Machine-learned estimates follow: all values approximate what the named method would give, and none is a calculation or measurement. Some random noise has been added.

Property: binding energy (neutral pair from neutral constituents, energy cost of separating the pair); system: the Li_Si-C_i associate in silicon; surrogate hybrid DFT (HSE06) value: about 3.5 eV.
With surrogate hybrid DFT (HSE06), the pairing energy (neutral defects, positive means attraction) for Fe on Ge's site next to Mn on Si's site in zinc-blende SiGe (F-43m, an ordered alloy) is 1.5 eV.
Surrogate DFT (r2SCAN) segregation energy (best interface site versus semiconductor bulk, negative values favour pile-up) for Se occupying one Ge site at an interface site in the Gd5Si3/Ge(111) stack (remark: an idealized interface): -4.62 eV.
Question: For a nearest-neighbor Co$_{i}$–Te$_{Ge}$ pair in germanium, what is the binding energy (positive if they attract) (between neutral defects) in surrogate hybrid DFT (HSE06)? Answer: 0.57 eV.
The table lists the surrogate hybrid DFT (HSE06) total neutral-cluster binding energy for a single As3V defect in germanium as about 4.4 eV.
The surrogate hybrid DFT (HSE06) pairing energy (isolated defects minus complex) for neutral defects for Bi on O's site next to interstitial Na in cubic Sc2O3 (Ia-3) is about 2.50 eV.
This section concerns one Al atom in an interstitial position at the buried interface of Y3Si5-covered Ge(001) (remark: an idealized interface), whose minimum segregation energy (interface minus semiconductor interior, at the most favourable site) in surrogate DFT (r2SCAN) is -2.7 eV.
With surrogate r²SCAN+rVV10, the relaxed work of separation (cost per unit area of detaching the film, with the impurity on the more favourable face) for Pd(001) bonded to Sr-terminated SrHfO3(101) with F at an areal density of 10.5 nm^-2 in between (remark: this method failed a lab check: a work of adhesion's change between two substrates) is 1.0 J m⁻².
